compound & symmetry & case & method & remark & (1+/0) CTL above the VBM [eV] \\
\hline
ordered Mg0.5Zn0.5Se & P3m1, no. 156 & chromium replacing magnesium (CrMg) & ML-r²SCAN+rVV10 with HSE06 band edges & further charges may be stable & 0.92 \\